At the ML-r2SCAN+U level, ZnFeWO4 (space group Ccc2, orthorhombic) shows a universal anisotropy factor AU of 0.75.
According to ML-DFT (r2SCAN), Ca3SmMn12B16Os4 (space group I-4m2) has an electrical resistivity times electron mean free path (ρ·λ) for transport along the best axis of 27.0 ×10⁻¹⁶ Ω m².
At the ML-DFT (r2SCAN) level, Nb2CP MAX phase shows a luminous transmittance of a 10 nm thick film of 24.2 %.
At the ML-DFT (r2SCAN) level, SrZn4Bi (space group F-43m, cubic) shows a ΘD of 133 K.
According to ML-r2SCAN+rVV10, Co(0001) on LiCl(001) (rock salt structure) (remark: this method failed a lab check) has a work of adhesion (limited to the metal's work of cohesion) of 0.434 J m-2.
According to ML-DFT (r2SCAN), Ba5Pb4InO15 (space group C2/m, monoclinic) has a formation energy with SOC of -1.95 eV/atom.
At the ML-DFT (r2SCAN) level, ordered Ti0.5Zr1.5SnC (space group R3m, rhombohedral) shows a reflectance at 633 nm of 47.5 %.
At the ML-DFT (r2SCAN) level, MgSc6S5 (space group C2/m, monoclinic) shows a ρ·λ of 23.1 ×10⁻¹⁶ Ω m².